Machine-learning estimates, not calculations

compound	functional	remark	work of separation [J/m²]
CuZn (110) deposited on Ca-terminated CaSnO$_{3}$ (010) (orthorhombic perovskite structure)	estimated r2SCAN+rVV10	this method failed a lab check: a work of adhesion's change between two substrates	0.96
hexagonal CdS (0001)B on a ZnTe (111)B substrate	estimated r2SCAN+rVV10	-	0.59
R-3m Y2C(0001) on Fm-3m ZrO2(111)	estimated r2SCAN+rVV10	this method failed a lab check: work of separation	2.21
AgCuS (001) on a PbTi$_{3}$O$_{7}$ (001) substrate	estimated r2SCAN+rVV10	-	0.94
Ce(111) on Ti-ended PbTiO3(100) (tetragonal perovskite structure)	estimated r2SCAN+rVV10	this method failed a lab check: a work of adhesion's change between two substrates	2.44
I4/m Nb5Te4(110) on P42/mnm ZnF2(110)	estimated r2SCAN+rVV10	this method failed a lab check: work of separation	0.68
BiF$_{3}$ (100) on a MgTe (10$\bar{1}$0) substrate	estimated r2SCAN+rVV10	-	1.12
Pm-3m TmIn3(110) on Fd-3m Ag2MoO4(110)	estimated r2SCAN+rVV10	this method failed a lab check: work of separation	2.37
trigonal GeO$_{2}$ (01$\bar{1}$1) on a BaS (100) substrate	estimated r2SCAN+rVV10	-	1.31
NdGa$_{2}$ (10$\bar{1}$2) on a WC (10$\bar{1}$0) substrate	estimated r2SCAN+rVV10	-	3.11
TiSi$_{2}$ (001) (Cmcm) on an Ag$_{2}$GeS$_{3}$ (110) substrate	estimated r2SCAN+rVV10	this method failed a lab check: work of separation	1.5
Fd-3m LaNi2(100) on C2/m TaSb2(20-1)	estimated r2SCAN+rVV10	-	2.26
Nb (110) on a NdAlO$_{3}$ (11$\bar{2}$0) substrate	estimated r2SCAN+rVV10	this method failed a lab check: work of separation	2.23
NbTe$_{2}$ (20$\bar{1}$) on a Zr$_{5}$Si$_{3}$ (10$\bar{1}$1) substrate	estimated r2SCAN+rVV10	-	1.89
Ni$_{3}$C (10$\bar{1}$4) on a Ti (10$\bar{1}$0) substrate	estimated r2SCAN+rVV10	-	5.76
V$_{3}$B$_{2}$ (100) on an InGaAs$_{2}$ (100) [zincblende (110)] substrate	estimated r2SCAN+rVV10	this method failed a lab check: work of separation	3.03